Estimates, from a fitted model

For each compound: ML-estimated band gap energy [electron volts]; ML-estimated formation enthalpy [eV/atom]; ML-estimated linear coefficient of thermal expansion [10⁻⁶ K⁻¹]
Cd<sub>0.94</sub>Zn<sub>0.06</sub>O | 2.6 -1.4 14
RbI<sub>0.94</sub>O<sub>0.06</sub> | 4.8 -1.7 41
K3CsSn3Se8 | 2.1 -0.9 24
B<sub>2</sub>CdS<sub>4</sub> | 3.5 -0.59 8
BaP0.6S3F0.4 | 3.2 -1.6 18
RbSbSn | 0.50 -0.39 22
BaAu<sub>2</sub>S<sub>1.74</sub>Se<sub>0.26</sub> | 2.3 -1.0 15
Al<sub>0.135</sub>Sr<sub>0.0292</sub>Ga<sub>0.3358</sub>In<sub>0.5</sub>P [F-43m] | 2.0 -0.47 5.6
Eu2InClO4 | 2.7 -2.8 10
AlBr<sub>4</sub>KO<sub>12</sub> | 5.2 -0.58 37
Sc<sub>2</sub>HgSe<sub>0.41</sub>S<sub>3.59</sub> | 1.6 -1.6 8
Sr3ZnTe2O9 | 4.1 -2.3 12
LuH11Br2O6 | 5.5 -1.4 25
K<sub>6</sub>Ta<sub>3.57</sub>Nb<sub>0.43</sub>S<sub>22</sub> | 2.0 -1.0 28
Y0.3AlIn0.7O3 | 4.9 -3.0 7.7
Ba3Ho1.3Y0.7Sb4S16 [Pbcn] | 2.0 -1.2 14